Surrogate-model predictions

Calculations on Pm-3m TiRu(100) on a Fm-3m La(111) substrate with surrogate r2SCAN+rVV10 yield an ideal work of separation (W_sep) of 3.89 J m⁻².
Calculations on P63/mmc Ti3SiC2(10-12) on a P42/mnm FeGa3(101) substrate with surrogate r2SCAN+rVV10 (remark: this method failed a lab check: work of separation) yield an ideal work of separation (W_sep) of 2.64 J m⁻².